Surrogate-model predictions

4H-SiC, complex of chromium replacing a silicon atom and yttrium substituting for silicon
functional: estimated HSE06
remark: shallow levels aren't counted
+1/0 ionization level above the VBM: 0.56 eV

monoclinic HfO2 (P21/c), interstitial F next to interstitial N
functional: ML-estimated HSE06
remark: shallow levels aren't counted
ε(-2/-4) referenced to the valence band edge: 3.9 eV